Surrogate-model predictions

m-hafnium oxide, Li–N defect pair (Li_i–N_i); ML-predicted HSE06; binding energy (positive if they attract) (Li_i(+1) + N_i(-3) → Li_i–N_i(-2)): 1.29 eV
3C-silicon carbide (space group #216), I–Ta defect pair (ISi–TaC); ML-HSE06; binding energy (positive if they attract) (Fermi level at the conduction band's bottom): 1.12 eV
β-silicon nitride (space group #176), Al–Fe defect pair (Al_Si–Fe_i); ML-estimated HSE06; binding energy (positive if they attract) (Fermi level at mid-gap): 0.86 eV
IGZO (space group #10), Ge–vacancy defect pair (GeIn–VGa), chemically ordered alloy; ML-predicted HSE06; binding energy (positive if they attract) (Ge_In(+1) + v_Ga(0) + 2 h⁺ → Ge_In–v_Ga(+3)): 0.47 eV
gallium arsenide, vacancy–Na defect pair (V_Ga–Na_i); surrogate HSE06; binding energy (positive if they attract) (v_Ga(-2) + Na_i(+1) → v_Ga–Na_i(-1)): 1 eV
baddeleyite (zirconia), Be–Cu defect pair (BeZr–CuZr); ML-predicted HSE06; binding energy (positive if they attract) (Be_Zr(+1) + Cu_Zr(+1) → Be_Zr–Cu_Zr(+2)): 1.08 eV
silicon, N–Na defect pair (N_i–Na_i); surrogate HSE06; binding energy (positive if they attract) (N_i(0) + Na_i(+1) → N_i–Na_i(+1)): 0.6 eV
β-Ga2O3 (space group C2/m), As on O's site next to Li on Ga's site; ML-predicted HSE06; binding energy (positive if they attract) (Fermi level at the conduction band's bottom): -0.79 eV
aluminum nitride, Ta–vacancy defect pair (TaAl–VN); estimated HSE06; binding energy (positive if they attract) (Ta_Al(0) + v_N(-2) → Ta_Al–v_N(-2)): 3.57 eV
2H-tungsten disulfide (space group #194), In–Nb defect pair (InW–NbW); ML-estimated HSE06; binding energy (positive if they attract) (Fermi level at the valence band's top): -0.23 eV
hexagonal lanthanum oxide, Si–Co defect pair (Si_La–Co_i); estimated HSE06; binding energy (positive if they attract) (Fermi level at mid-gap): 0.61 eV
alpha-alumina (space group #167), As–P defect pair (AsO–PO); ML-predicted HSE06; binding energy (positive if they attract) (between neutral defects): 2 eV
zinc oxide, Mg–Cr defect pair (Mg_Zn–Cr_i); surrogate HSE06; binding energy (positive if they attract) (Fermi level at the valence band's top): -0.02 eV
2H-molybdenum disulfide (space group #194), Nb–Fe defect pair (Nb_Mo–Fe_i); ML-estimated HSE06; binding energy (positive if they attract) (Nb_Mo(-1) + Fe_i(+2) → Nb_Mo–Fe_i(+1)): 0.98 eV
gallium nitride, C–Hf defect pair (CN–HfGa); ML-predicted HSE06; binding energy (positive if they attract) (C_N(-1) + Hf_Ga(+1) → C_N–Hf_Ga(0)): 0.5 eV
α-quartz germanium dioxide, Mg–Zr defect pair (MgGe–ZrGe); ML-predicted HSE06; binding energy (positive if they attract) (Mg_Ge(-1) + Zr_Ge(0) → Mg_Ge–Zr_Ge(-1)): 0.54 eV
disilicon dinitride oxide (space group #36), Mg–Ta defect pair (MgSi–TaSi); surrogate HSE06; binding energy (positive if they attract) (Mg_Si(0) + Ta_Si(+1) → Mg_Si–Ta_Si(+1)): 0.97 eV
alpha-quartz SiO2 (space group P3221), Hf on Si's site next to Lu on Si's site; ML-estimated HSE06; binding energy (positive if they attract) (Fermi level at the conduction band's bottom): -0.15 eV
cubic yttrium oxide, Be–H defect pair (Be_Y–H_i); ML-HSE06; binding energy (positive if they attract) (Be_Y(-1) + H_i(-1) → Be_Y–H_i(-2)): 0 eV
2H-tungsten diselenide (space group #194), S–vacancy defect pair (SSe–VW); estimated HSE06; binding energy (positive if they attract) (S_Se(0) + v_W(-2) → S_Se–v_W(-2)): 0.37 eV
zinc-blende Si0.5Ge0.5 (space group #216), Fe–P defect pair (FeGe–PSi), chemically ordered alloy; ML-predicted HSE06; binding energy (positive if they attract) (Fe_Ge(0) + P_Si(+1) + e⁻ → Fe_Ge–P_Si(0)): 0.4 eV
germanium, Be–Ga defect pair (BeGe–GaGe); surrogate HSE06; binding energy (positive if they attract) (Be_Ge(-2) + Ga_Ge(-1) + h⁺ → Be_Ge–Ga_Ge(-2)): -0.43 eV
bixbyite In2O3 (space group Ia-3), Mo on In's site next to interstitial In; ML-predicted HSE06; binding energy (positive if they attract) (Mo_In(+1) + In_i(+2) → Mo_In–In_i(+3)): -0.12 eV
gallium antimonide, Fe–Mg defect pair (FeGa–MgGa); ML-predicted HSE06; binding energy (positive if they attract) (Fermi level at the conduction band's bottom): -0.21 eV
CuAu-I ordered In0.5Ga0.5As, Ba–Si defect pair (BaIn–SiIn), chemically ordered alloy; ML-predicted HSE06; binding energy (positive if they attract) (Ba_In(-1) + Si_In(+1) → Ba_In–Si_In(0)): 0.56 eV
h-boron nitride, F–vacancy defect pair (FN–VN); ML-estimated HSE06; binding energy (positive if they attract) (F_N(+2) + v_N(+1) → F_N–v_N(+3)): -1.85 eV
aluminum arsenide, Ag–C defect pair (AgAl–CAs); ML-predicted HSE06; binding energy (positive if they attract) (Ag_Al(-1) + C_As(-1) → Ag_Al–C_As(-2)): -0.23 eV
magnesium oxide, I–Li defect pair (IO–LiMg); estimated HSE06; binding energy (positive if they attract) (I_O(+1) + Li_Mg(-1) → I_O–Li_Mg(0)): 1.27 eV